Estimates, from a fitted model

For each compound: ML-estimated elastic constant C11 [GPa]; ML-estimated characteristic Debye temperature [kelvins]; ML-estimated thermal conductivity [W/(cm K)]; ML-estimated modulus of compression [GPa]
In0.4Sc0.6N = 375, 600, 0.075, 191
Ca4.75Ba0.25P3O12F = 149, 540, 0.019, 94
Ta₀.₉Rh₀.₁ = 304, 260, 0.18, 211
rhombohedral Y₀.₈Al₀.₂ (R-3m, rhombohedral) = 80, 260, 0.042, 51
Si₄Te₅ = 41.0, 170, 0.022, 19.8
TiMnSe2 = 105, 270, 0.026, 63
SbTe = 74, 170, 0.010, 38.0
Ce₃In₂O₉ = 302, 420, 0.058, 172
Cs2Li5BrCl6 = 37.1, 230, 0.0072, 21.6
Fe₀.₂Mn₀.₈ = 161, 420, 0.10, 124
Cu0.96Au0.04 = 175, 330, 2.9, 145
Ce0.4Er0.6 = 49.3, 150, 0.08, 32.4
Al₀.₈Co₆.₀₆₇₂Fe₀.₂₅₂₈W₀.₈₈ = 288, 460, 0.19, 216
CuCo(CO₃)₂ = 226, 490, 0.044, 103
BeLa₃NaSb₄ = 87, 220, 0.013, 49.5
Yb₃Si = 59, 180, 0.014, 34.9
LiAl₃ = 113, 500, 1.2, 61
Ca₀.₉₇Gd₀.₀₃F₂.₀₅₇₅ = 161, 500, 0.073, 84
LaNi₂Co₂Ge = 179, 300, 0.10, 118
In0.7Sn0.3 (I4/mmm) = 50, 120, 0.31, 41.3
Sr₃MnNb₂O₉ = 234, 460, 0.020, 144
Nb₀.₂₄₉Fe₀.₆₄₅₆Ni₀.₁₆₁₄Co₁.₉₄₄ = 248, 430, 0.28, 191
Ag0.25Ge0.75 (P63/mmc) = 112, 250, 0.17, 73
In₀.₈Sn₀.₂ = 46.9, 110, 0.49, 41.7
Fe0.04Ni0.96 = 256, 470, 1.2, 192
Ca14Ga19 (R-3c) = 89, 320, 0.16, 47.0
rhombohedral Hg₂SiS₄ (R-3, rhombohedral) = 65, 180, 0.0073, 41.1
SrXe₂BrF₅ = 31.7, 170, 0.0075, 22.8
MgSi₂ = 112, 460, 0.15, 63
KTl₃F₄ = 38.6, 150, 0.0070, 23.5
Cu₀.₉₉Au₀.₀₁ = 170, 340, 3.7, 141
Sr3NiSb2O9 = 225, 410, 0.027, 140